Learned estimates of DFT results for materials that may not exist (not simulated directly):

crystal, space group, theory, result
AlTi2Co9, "R-3m, No. 166", ML-DFT-r2SCAN, plasma frequency 3.21 eV
RbAlTe2, Fdd2, ML-r2SCAN+rVV10, ΔE_f -0.94 eV atom⁻¹